## C14H14Mg2I2N4 (space group P-1)
ML-r2SCAN+rVV10 results
F_vib including zero-point energy at 600 K: 123 meV/atom

## CrP2Se6 (space group I-4m2)
ML-r2SCAN+U results
F_vib including zero-point energy at 600 K: -162 meV/atom

## Ga7AlSb8 (space group F-43m)
ML-r2SCAN+rVV10 results
F_vib including zero-point energy at 600 K: -178 meV/atom

## KPdIO6 (space group P312)
ML-r2SCAN results
F_vib including zero-point energy at 600 K: -44 meV/atom

## Mo(C4F4O2)2(SeCO)2 (space group C2/m)
ML-r2SCAN+rVV10 results
F_vib including zero-point energy at 600 K: -1 meV/atom

## Ba2CoTeO6 (space group C2/m)
ML-r2SCAN+U results
F_vib including zero-point energy at 600 K: -81 meV/atom

## Cu2InRhSeS3 (space group P1)
ML-r2SCAN results
F_vib including zero-point energy at 600 K: -146 meV/atom

## Ni4Ta2O9 (space group P-3c1)
ML-r2SCAN+U results
F_vib including zero-point energy at 600 K: -44 meV/atom